Surrogate-model predictions

## crystalline InGaZnO4, with Ga and Zn ordered in rows, Fe on In's site next to W on Zn's site
surrogate HSE06 results
remark: shallow levels aren't counted
+1/0 ionization level above the VBM: 2.95 eV